amorphous Ge₀.₇₁Ga₀.₂₉ | ML-r2SCAN+rVV10 (remark: a learned potential made the glass) | mass per unit volume: 5.40 g cm⁻³
amorphous Se₀.₈₈Ta₀.₁₂ | ML-r2SCAN+rVV10 (remark: a learned potential made the glass) | mass per unit volume: 4.77 g cm⁻³
amorphous W₀.₆₁Ti₀.₃₉Ox | ML-r2SCAN+rVV10 (remark: a learned potential made the glass) | mass per unit volume: 5.02 g cm⁻³
amorphous Fe₀.₆₉B₀.₁₇Hf₀.₁₄ | ML-DFT (r2SCAN) (remark: a learned potential made the glass) | mass per unit volume: 9.05 g cm⁻³
amorphous Nb70Ta30 oxide | ML-r2SCAN+rVV10 (remark: a learned potential made the glass) | mass per unit volume: 5.05 g cm⁻³
amorphous S₀.₅Ge₀.₂₆Se₀.₂₄ | ML-r2SCAN+rVV10 (remark: a learned potential made the glass) | mass per unit volume: 3.04 g cm⁻³
amorphous Zr₀.₆Lu₀.₃₅Ti₀.₀₅Ox | ML-r2SCAN+rVV10 (remark: a learned potential made the glass) | mass per unit volume: 6.74 g cm⁻³
amorphous Se₀.₅₃Te₀.₂₇Sb₀.₁₂In₀.₀₈ | ML-r2SCAN+rVV10 (remark: a learned potential made the glass) | mass per unit volume: 5.30 g cm⁻³
amorphous Fe₀.₇₅Hf₀.₁₅W₀.₁ | ML-DFT (r2SCAN) (remark: a learned potential made the glass) | mass per unit volume: 10.64 g cm⁻³
amorphous Al₀.₅₁Hf₀.₃₂Nb₀.₁₇Ox | ML-r2SCAN+rVV10 (remark: a learned potential made the glass) | mass per unit volume: 5.82 g cm⁻³
amorphous Si56Al44 oxide | ML-r2SCAN+rVV10 (remark: a learned potential made the glass) | mass per unit volume: 2.50 g cm⁻³
amorphous Fe₀.₆₂B₀.₃₁Zr₀.₀₇ | ML-DFT (r2SCAN) (remark: a learned potential made the glass) | mass per unit volume: 7.04 g cm⁻³